Output of a DFT surrogate for real and hypothetical materials

Q: What does ML-r2SCAN+rVV10 give for non-crystalline Ge18Se82 (at.%) (remark: a learned potential made the glass)?
A: The gravimetric density is 4.17 g/cm³.

Task: estimate the ML-r2SCAN+rVV10 result for amorphous Y48Zr28Ge24 oxide (remark: a learned potential made the glass).
Answer: gravimetric density 5.13 g/cm³

Q: What does ML-DFT (r2SCAN) give for a-Co49Fe16B35 (at.%) (remark: a learned potential made the glass)?
A: The gravimetric density is 7.69 g/cm³.

Q: What does ML-r2SCAN+rVV10 give for non-crystalline (Ta2O5)0.492(ZrO2)0.462(Nb2O5)0.046 (remark: a learned potential made the glass)?
A: The gravimetric density is 6.89 g/cm³.

Task: estimate the ML-r2SCAN+rVV10 result for non-crystalline In21Ga14Te61S4 (at.%) (remark: a learned potential made the glass).
Answer: gravimetric density 5.52 g/cm³

Q: What does ML-r2SCAN+rVV10 give for non-crystalline (ZnO)0.406(GeO2)0.364(WO3)0.16(Ga2O3)0.07 (remark: a learned potential made the glass)?
A: The gravimetric density is 5.25 g/cm³.

Q: What does ML-r2SCAN+rVV10 give for non-crystalline Ga22Zr21Te11S46 (at.%) (remark: a learned potential made the glass)?
A: The gravimetric density is 4.39 g/cm³.

Task: estimate the ML-r2SCAN+rVV10 result for amorphous Ge68B32 oxynitride with 53% N (remark: a learned potential made the glass).
Answer: gravimetric density 3.82 g/cm³

Task: estimate the ML-r2SCAN+rVV10 result for non-crystalline (Al2O3)0.289(TiO2)0.336(HfO2)0.322(Ga2O3)0.054 (remark: a learned potential made the glass).
Answer: gravimetric density 5.35 g/cm³

Q: What does ML-r2SCAN+rVV10 give for non-crystalline P0.68Zr0.32O1.62N0.48 (remark: a learned potential made the glass)?
A: The gravimetric density is 3.47 g/cm³.

Task: estimate the ML-r2SCAN+rVV10 result for non-crystalline Hf23Se77 (at.%) (remark: a learned potential made the glass).
Answer: gravimetric density 6.33 g/cm³

Task: estimate the ML-r2SCAN+rVV10 result for non-crystalline (SiO2)0.78(Y2O3)0.159(Al2O3)0.061 (remark: a learned potential made the glass).
Answer: gravimetric density 3.17 g/cm³

Q: What does ML-r2SCAN+rVV10 give for amorphous Hf91Al6Si3 oxide (remark: a learned potential made the glass)?
A: The gravimetric density is 9.03 g/cm³.

Task: estimate the ML-DFT (r2SCAN) result for amorphous Co92B8 (remark: a learned potential made the glass).
Answer: gravimetric density 8.71 g/cm³

Q: What does ML-r2SCAN+rVV10 give for non-crystalline (Bi2O3)0.644(TiO2)0.305(B2O3)0.051 (remark: a learned potential made the glass)?
A: The gravimetric density is 7.72 g/cm³.

Q: What does ML-r2SCAN+rVV10 give for non-crystalline W61Te22Se17 (at.%) (remark: a learned potential made the glass)?
A: The gravimetric density is 11.98 g/cm³.

Q: What does ML-r2SCAN+rVV10 give for amorphous Ge51In3Se17Al29 (remark: a learned potential made the glass)?
A: The gravimetric density is 4.57 g/cm³.

Q: What does ML-r2SCAN+rVV10 give for amorphous Al54Ca41P5 oxide (remark: a learned potential made the glass)?
A: The gravimetric density is 2.93 g/cm³.

Task: estimate the ML-r2SCAN+rVV10 result for non-crystalline (SnO2)0.69(SiO2)0.18(ZnO)0.13 (remark: a learned potential made the glass).
Answer: gravimetric density 5.71 g/cm³

Q: What does ML-DFT (r2SCAN) give for a-Zr56Al30Nb14 (at.%) (remark: a learned potential made the glass)?
A: The gravimetric density is 5.86 g/cm³.

Q: What does ML-r2SCAN+rVV10 give for non-crystalline Si0.68La0.16Ba0.16O1.3N0.31 (remark: a learned potential made the glass)?
A: The gravimetric density is 3.87 g/cm³.

Task: estimate the ML-r2SCAN+rVV10 result for non-crystalline Al0.76Hf0.24O0.74N0.58 (remark: a learned potential made the glass).
Answer: gravimetric density 5.18 g/cm³

Task: estimate the ML-r2SCAN+rVV10 result for non-crystalline Ga35As10Se55 (at.%) (remark: a learned potential made the glass).
Answer: gravimetric density 4.73 g/cm³

Task: estimate the ML-r2SCAN+rVV10 result for non-crystalline (BaO)0.59(TiO2)0.41 (remark: a learned potential made the glass).
Answer: gravimetric density 4.82 g/cm³

Q: What does ML-r2SCAN+rVV10 give for non-crystalline (SiO2)0.89(MgO)0.11 (remark: a learned potential made the glass)?
A: The gravimetric density is 2.30 g/cm³.

Task: estimate the ML-r2SCAN+rVV10 result for non-crystalline W21As21Se58 (at.%) (remark: a learned potential made the glass).
Answer: gravimetric density 5.91 g/cm³

Q: What does ML-r2SCAN+rVV10 give for amorphous Si96Mg4 oxynitride with 8% N (remark: a learned potential made the glass)?
A: The gravimetric density is 2.33 g/cm³.

Task: estimate the ML-r2SCAN+rVV10 result for amorphous La65In35 oxide (remark: a learned potential made the glass).
Answer: gravimetric density 6.38 g/cm³

Q: What does ML-DFT (r2SCAN) give for a-Al46Zn29B25 (at.%) (remark: a learned potential made the glass)?
A: The gravimetric density is 4.26 g/cm³.

Q: What does ML-DFT (r2SCAN) give for amorphous W43Ir41Fe16 (remark: a learned potential made the glass)?
A: The gravimetric density is 16.23 g/cm³.

Task: estimate the ML-r2SCAN+rVV10 result for non-crystalline Si0.64Al0.36O1.11N0.47 (remark: a learned potential made the glass).
Answer: gravimetric density 2.78 g/cm³

Task: estimate the ML-r2SCAN+rVV10 result for non-crystalline (ZnO)0.743(Ga2O3)0.093(SnO2)0.164 (remark: a learned potential made the glass).
Answer: gravimetric density 5.75 g/cm³